Machine-learning estimates, not calculations

| formula | symmetry | system | method | remark | E(+2/+1) − E_VBM [eV] |
|---|---|---|---|---|---|
| monoclinic HfO2 | P21/c | nearest-neighbour pair of an interstitial C atom and one Sn atom in place of a host Hf atom | ML-predicted HSE06 | shallow levels aren't counted | 2.96 |